A fitted model's guesses for possibly hypothetical materials (not calculations):

Crystal, Space group, System, Method, Remark, Formation energy (E_F = E_g/2) [eV]
ZnTa2O6 (zinc tantalate), "P42/mnm, no. 136", "F substitutional on O, in the growth that favours it most", ML-r2SCAN with HSE06 band edges, further charges may be stable, -0.8
KSbS2, "C2/c, no. 15", "Sb-on-S antisite, in the growth that favours it most", ML-r2SCAN with HSE06 band edges, further charges may be stable, 1.4
CaAl2S4 (calcium thioaluminate), "Fddd, no. 70", "Al vacancy, in the growth that favours it most", ML-r2SCAN with HSE06 band edges, further charges may be stable, 1.8
Lu4GeO8, "Pnma, no. 62", "Fe substitutional on Ge, in the growth that favours it most", ML-r2SCAN with HSE06 band edges, further charges may be stable, 0.2
Zr2N2Se, P63/mmc, "Nb on Zr's site, in the growth that favours it most", ML-r2SCAN with HSE06 band edges, further charges may be stable, 0.1
BaSc2Te4, Pnma, "Sb on Te's site, in the growth that favours it most", ML-r2SCAN+rVV10 with HSE06 band edges, further charges may be stable, 0.8
AuSiP, Immm, "P vacancy, in the growth that favours it most", ML-r2SCAN with HSE06 band edges, further charges may be stable, 2.5
argyrodite Ag8GeS6, -, "Sb substitutional on S, in the growth that favours it most", ML-r2SCAN with HSE06 band edges, further charges may be stable, 1.3
C12H13IN2O4, "P21, no. 4", "O vacancy, in the growth that favours it most", ML-r2SCAN+rVV10 with HSE06 band edges, further charges may be stable, 0.5
Cu2CdGeTe2Se2, C2, "In on Ge's site, in the growth that favours it most", ML-r2SCAN+rVV10 with HSE06 band edges, further charges may be stable, 0.5
CaIn2Te4, "I422, no. 97", "Sb substitutional on Te, in the growth that favours it most", ML-r2SCAN with HSE06 band edges, further charges may be stable, 1.2
C4H5N3O5, P-1, "Br on O's site, in the growth that favours it most", ML-r2SCAN with HSE06 band edges, further charges may be stable, 2.4
CdNi2TeO6, "R3, no. 146", "N substitutional on Te, in the growth that favours it most", ML-r2SCAN with HSE06 band edges, further charges may be stable, 6.6
MnO (manganese(II) oxide), "P4/nmm, no. 129", "Cl substitutional on O, in the growth that favours it most", ML-r2SCAN+rVV10 with HSE06 band edges, further charges may be stable, 1.5
Pb2Cu(BO3)2, "P21/c, no. 14", "Cu vacancy, in the growth that favours it most", ML-r2SCAN with HSE06 band edges, further charges may be stable, 1.2
AgAlSeS, Cc, "Sr on Ag's site, in the growth that favours it most", ML-r2SCAN with HSE06 band edges, further charges may be stable, 1.5